ML estimates for materials that may not exist (not first-principles results)

ML-r2SCAN+rVV10 gives amorphous In₅Se₇₈Te₁₇ (remark: a learned potential made the glass) a density of 4.71 g/cm³.
ML-r2SCAN+rVV10 gives amorphous 51.2MgO–22Al₂O₃–26.8TiO₂ (mol%) (remark: a learned potential made the glass) a density of 3.26 g/cm³.
ML-r2SCAN+rVV10 gives amorphous 77.3SiO₂–18.4Na₂O–4.3B₂O₃ (mol%) (remark: a learned potential made the glass) a density of 2.29 g/cm³.
ML-r2SCAN+rVV10 predicts that amorphous Y47Ga15Se38 (remark: a learned potential made the glass) has a density of 5.18 g/cm³.
ML-r2SCAN+rVV10 predicts that amorphous Zr₀.₆₄La₀.₁₆Al₀.₁₂Si₀.₀₈O₁.₀₉N₀.₅₁₃ (remark: a learned potential made the glass) has a density of 5.28 g/cm³.
ML-r2SCAN+rVV10 predicts that amorphous Hf₀.₅₇La₀.₄₃O₀.₄₅₆N₀.₈₈₆ (remark: a learned potential made the glass) has a density of 8.17 g/cm³.
ML-r2SCAN+rVV10 predicts that amorphous 57.7B₂O₃–37.4CaO–4.9Na₂O (mol%) (remark: a learned potential made the glass) has a density of 2.44 g/cm³.
ML-r2SCAN+rVV10 gives amorphous Si77B23 oxynitride with 38% N (remark: a learned potential made the glass) a density of 2.42 g/cm³.